These calculated values have been blurred a little, so none is exact.

We consider Na (interstitial) at the boundary between the Si0.5Ge0.5 layer and the underlying Si(110) (1.19×10¹⁴ atoms/cm²) (remark: the alloy is an ordered stand-in), for which the approximate HSE06 E(impurity at interface) − E(impurity in bulk Si) is about -0.24 eV.
For the tin-magnesium pair (SnSi–MgSi) in alpha-quartz silicon(IV) oxide, the approximate r²SCAN complex binding energy (energy cost of separating the pair) for (Mg(Si)–Sn(Si))⁻ from Mg(Si)⁻ + Sn(Si)⁰ is about 0.71 eV.
The approximate r²SCAN maximum saddle-point energy of jumps in which the solute moves for diffusion of the O(N)-V(N) complex in wurtzite aluminium nitride (2+ charge state) (remark: The guest and the vacancy have formal charges of one sign, so they may repel, and be kept together only by the definition) is 4.4 eV.
The charge-state transition level (2−/0) referenced to the VBM obtained with approximate HSE06 for Al on Hf's site next to La on Zr's site in HfZrO4 (Pc, an ordered alloy) (remark: Al_Hf–La_Zr(0) can rearrange into a lower defect; the host may rearrange around Al_Hf–La_Zr(0); Al_Hf–La_Zr can rearrange into a lower defect) is 1.51 eV.
With approximate HSE06, the charge-state transition level (2−/−) referenced to the VBM for the indium-aluminum pair (InGe–AlGe) in diamond-cubic germanium (Fd-3m) is 0.4 eV.
